ML-r2SCAN predicts that AgUF6 [R-3] has a predicted energy band gap of 1.8 eV.
ML-r2SCAN gives SrGa2PbN4 [I-42m] a predicted energy band gap of 0.4 eV.
ML-r2SCAN gives Ga2B4Ir3Ru3 [Pm] a predicted energy band gap of 0.0 eV.
ML-r²SCAN+rVV10 predicts that Hf2PNSe [R3m] has a predicted energy band gap of 0.1 eV.
ML-r2SCAN predicts that Fr2BaP2O6 [R-3m] has a predicted energy band gap of 5.0 eV.
ML-r2SCAN predicts that Mg7Si2 [P-3m1] has a predicted energy band gap of 0.0 eV.
ML-r²SCAN+rVV10 predicts that GdZn2InSn2Ir2 [Fm-3m] has a predicted energy band gap of 0.0 eV.
ML-r2SCAN predicts that Sm3S3(PS4) [P21/c] (remark: 4f levels left out) has a predicted energy band gap of 2.2 eV.
ML-r2SCAN predicts that SrCa3Zn4Si2Sn2 [P-6m2] has a predicted energy band gap of 0.0 eV.
ML-r2SCAN gives SrLaAg10 [C2/m] a predicted energy band gap of 0.0 eV.
ML-r²SCAN+rVV10 gives ThMnPo3 [Cmcm] a predicted energy band gap of 0.3 eV.
ML-r²SCAN+rVV10 gives P8Ru3Rh3 [P-1] a predicted energy band gap of 0.0 eV.
ML-r2SCAN predicts that Y2NiAl4Si2 [I4/mmm] has a predicted energy band gap of 0.0 eV.
ML-r2SCAN gives AgMg2 [Cmcm] a predicted energy band gap of 0.0 eV.
ML-r²SCAN+U predicts that TaNbCr2Pt2O12 [P42nm] has a predicted energy band gap of 1.2 eV.
ML-r²SCAN+rVV10 gives AlLaF6 [R-3] a predicted energy band gap of 7.1 eV.